Estimates, from a fitted model

Each compound, then its ML-estimated volume per atom [Å^3]
CoSrF$_5$ | 13.81
Ba3Fe2As6H6O18 | 13.90
V$_6$Mn$_2$Ta$_4$YbSi$_{10}$ | 14.28
Zr5Al3S | 19.17
EuCo10P6 | 12.18
ReMn$_2$C$_2$Br$_2$O$_6$ | 17.66
GeH$_6$C$_2$SeOF$_2$ | 11.76
CeInCo (P-62m) | 21.2
Sc2B2AsIr5 | 13.45
Os3Te12I2O12 | 21.9
GaSm$_3$S$_6$ | 22.7
Mn0.05V0.95C | 9.38
C$_7$H$_6$ClFN$_2$Te | 12.58
NaCu2VS4 | 22.5
CoKGe$_2$O$_6$ | 12.98
Cs2AlRu(CN)6 | 19.15